Machine-learning estimates, not calculations

ML-r2SCAN gives Na migration by the vacancy mechanism in GaSb in F-43m (zinc-blende, on Ga's site, paired with a vacancy of Ga, charge +1) a migration barrier of 1.68 eV.
surrogate r2SCAN predicts that diffusion of the Te_O-V_O complex in cubic Y2O3 in Ia-3 (bixbyite, q=+2) has a migration barrier of 2.44 eV.
surrogate r2SCAN gives Sb hopping between interstitial positions in tetragonal GeO2 in P4_2/mnm (rutile, q=+1) a migration barrier of 1 eV.
estimated r2SCAN predicts that Se hopping between interstitial positions in tetragonal ZrO2 in P4_2/nmc (tetragonal, q=+2) has a migration barrier of 1.43 eV.
estimated HSE06 predicts that F hopping between interstitial positions in tetragonal TiO2 in I4_1/amd (anatase, q=+1) has a migration barrier of 2 eV.
ML-estimated r2SCAN gives Cr hopping between interstitial positions in cubic Ge in Fd-3m (diamond-cubic, q=+3) a migration barrier of 0.91 eV.
ML-estimated r2SCAN predicts that Pt hopping between interstitial positions in cubic ZnSe in F-43m (zinc-blende, q=+1) has a migration barrier of 0.39 eV.
estimated r2SCAN gives Au hopping between interstitial positions in hexagonal WSe2 in P6_3/mmc (bulk 2H, q=+1) a migration barrier of 0.85 eV.
ML-estimated r2SCAN predicts that Mn migration by the interstitial mechanism in GaP in F-43m (zinc-blende, charge +1) has a migration barrier of 0.56 eV.
ML-r2SCAN predicts that B migration by the interstitial mechanism in CaF2 in Fm-3m (fluorite-type, charge +1) has a migration barrier of 0.98 eV.
estimated HSE06 gives As migration by the vacancy mechanism in SiO2 in P3221 (α-quartz, on O's site, paired with a vacancy of O, charge -1) a migration barrier of 4.89 eV.
ML-estimated HSE06 gives N migration by the interstitial mechanism in In2O3 in Ia-3 (bixbyite, charge -1) a migration barrier of 1.83 eV.
estimated r2SCAN gives Fe migration by the interstitial mechanism in HfZrO4 in Pc (ordered ferroelectric, charge +2) a migration barrier of 2.33 eV.
ML-r2SCAN gives S migration by the interstitial mechanism in SnO2 in P42/mnm (rutile, charge 0) a migration barrier of 0.71 eV.
surrogate r2SCAN gives Cu migration by the interstitial mechanism in BN in F-43m (zinc-blende, charge 0) a migration barrier of 0.6 eV.
estimated r2SCAN gives He hopping between interstitial positions in cubic AlAs in F-43m (zinc-blende, q=0) a migration barrier of 0.85 eV.
ML-predicted HSE06 gives C hopping between interstitial positions in hexagonal AlN in P6_3mc (wurtzite, q=0) a migration barrier of 1.91 eV.
surrogate r2SCAN predicts that Sr migration by the vacancy mechanism in CdTe in F-43m (zinc-blende, on Cd's site, paired with a vacancy of Cd, charge -2) has a migration barrier of 1.52 eV.
ML-estimated r2SCAN gives P migration by the vacancy mechanism in TaC in Fm-3m (rock-salt, on Ta's site, paired with a vacancy of Ta) a migration barrier of 4.46 eV.
ML-estimated r2SCAN predicts that diffusion of the Nb_C-V_C complex in hexagonal SiC in P6_3mc (4H, q=+2) has a migration barrier of 5.85 eV.
surrogate r2SCAN gives Fe hopping between interstitial positions in tetragonal ZrSiO4 in I4_1/amd (zircon-type, q=+2) a migration barrier of 0.48 eV.
surrogate r2SCAN gives vanadium hopping between interstitial positions in hexagonal WS2 in P6_3/mmc (bulk 2H, q=0) a migration barrier of 1.35 eV.